Estimates, from a fitted model

# ML-estimated highest phonon frequency [cm-1]; ML-estimated thermal conductivity [W/(m K)]; ML-estimated temperature of fusion [K]; ML-estimated bulk modulus [GPa]; ML-estimated Debye temperature [kelvin]
LiCoAs = 370 10.3 1202 62 316
Sn(MoS4)2 = 510 2.41 867 18.4 215
Li4SiO4 = 950 4.27 1456 87 762
LuClS = 320 3.94 1631 31.6 208
Rb3V4Bi3Se4O24 = 960 1.05 970 38.4 261
BaSi2Se6Pt = 500 0.79 1217 33.1 188
Mg0.8Mn0.2GeP2 = 410 5.0 1187 67 380
FeCoO2 = 550 7.6 1834 164 460